Estimates, from a fitted model

Columns: ML-estimated fundamental band gap [eV]; ML-estimated melting point [kelvins]; ML-estimated maximum zone-centre phonon frequency [cm⁻¹]; ML-estimated thermal conductivity [W/(m K)]
CsGdSe2: 3.1, 1696, 177, 1.4
Nd5Al3Te6Se6: 1.4, 1422, 333, 0.8
Ba3Ge(SbSe4)2: 1.1, 1179, 276, 0.48
NbBr0.1N0.9O0.89 (space group P21/c): 1.8, 1918, 831, 6.0
RbTi2LuO6 (space group P4mm): 3.3, 1800, 796, 2.4
Cs5MnH7: 3.2, 663, 1051, 1.2
B0.06Ga0.94N: 3.4, 2069, 779, 30
Ge0.3Te0.2Pb0.7As0.8: 0.34, 907, 233, 0.8
ZrVSe3: 0.45, 1678, 269, 2.8
CuZrN2: 1.4, 1917, 704, 12
YbCrS3: 1.0, 1625, 359, 1.9
EuCrTeO6: 2.4, 1737, 743, 5.4
Na2CdSn2Se6: 2.1, 825, 266, 0.9
Cu2Si0.07Sn0.93S3: 1.2, 1046, 425, 2.0
Rb3AlAs2: 1.3, 1005, 385, 0.9
RbAlSi2O6: 7.4, 1582, 1152, 2.8
CsAl5Zn4Te12: 2.4, 1214, 354, 1.4
TbV0.9Fe0.1O4: 2.9, 1972, 873, 6.4
ScSiAgO4: 4.1, 1540, 977, 2.1
Cu2ZnGe0.5Si0.5S4: 2.4, 1323, 506, 2.0
Y9Hf6TaO28: 4.9, 2585, 794, 2.4
K0.92Cs0.08ReF6: 1.9, 621, 692, 1.6
CaSrPdO6: 1.8, 1465, 736, 2.9
MgGaSbSe: 1.6, 1241, 293, 5.9